These calculated values have been blurred a little, so none is exact

approximate hybrid DFT (HSE06) predicts that the Al–N complex (AlLa–NO) in hexagonal La2O3 (remark: Al_La–N_O(+5) may not be converged) has a (5+/4+) transition level above the valence band of 1.4 eV. approximate DFT (r2SCAN) gives Ge_i migration in ordered Hf0.5Zr0.5O2 [Pc, No. 7] (ordered ferroelectric, 4+ charge state) a ΔEm ([1 0 0] direction) of 2.12 eV. approximate hybrid DFT (HSE06) predicts that the Bi–Se complex (BiSi–SeSi) in Si has a binding energy (isolated defects minus complex) for (Bi_Si–Se_Si)• from Bi_Si• + Se_Si× of 0.8 eV. approximate hybrid DFT (HSE06) gives the C–F complex (C_O–F_i) in monoclinic HfO2 [P21/c, No. 14] (remark: C_O–F_i(+1) can rearrange into a lower defect; C_O–F_i can rearrange into a lower defect) a (+/0) donor level above the valence band of 3.23 eV. approximate hybrid DFT (HSE06) predicts that the Ca–Hf complex (CaAl–HfAl) in alpha-Al2O3 has a binding energy (isolated defects minus complex) for (Ca_Al–Hf_Al)× from Ca_Al′ + Hf_Al• of 0.3 eV. approximate hybrid DFT (HSE06) predicts that the Fe–H complex (Fe_Ga–H_i) in beta-Ga2O3 has a binding energy (isolated defects minus complex) for EF at the CBM of 0.33 eV. approximate hybrid DFT (HSE06) predicts that Li_i migration in Si2N2O [Cmc21, No. 36] (orthorhombic, 1+ charge state) has a ΔEm ([0 0 1] direction) of 0.08 eV. approximate hybrid DFT (HSE06) gives Ag on Zn's site next to a vacancy of Zn in wurtzite ZnO [P63mc] a binding energy (isolated defects minus complex) for neutral pair from neutral constituents of 0.2 eV. approximate hybrid DFT (HSE06) predicts that the B–vacancy complex (BAl–VN) in AlN (remark: B_Al–v_N can rearrange into a lower defect) has a binding energy (isolated defects minus complex) for (B_Al–V_N)• from B_Al× + V_N• of 0.84 eV. approximate hybrid DFT (HSE06) predicts that the Ga–Sc complex (GaSi–ScSi) in 4H-SiC [P63mc, No. 186] has a binding energy (isolated defects minus complex) for (Ga_Si–Sc_Si)′′ from Ga_Si′ + Sc_Si′ of -0.76 eV. approximate hybrid DFT (HSE06) gives Cl_i migration in BN [F-43m, No. 216] (zinc-blende, 1+ charge state) a migration barrier for 3D diffusion of 2.94 eV.